Predictions of a model fitted to DFT for possibly hypothetical materials (not calculations):

monoclinic Sc6Cu2RuIO3 [Pm] by ML-DFT-r2SCAN → bulk modulus B0 98 GPa
HfTi2CN2 [C2/m] by ML-DFT-r2SCAN → bulk modulus B0 275 GPa
Sr2CoPdO4 [Pmn21] by ML-r2SCAN+U → bulk modulus B0 91 GPa
MgGe2 [P-3m1] by ML-r2SCAN+rVV10 → bulk modulus B0 60 GPa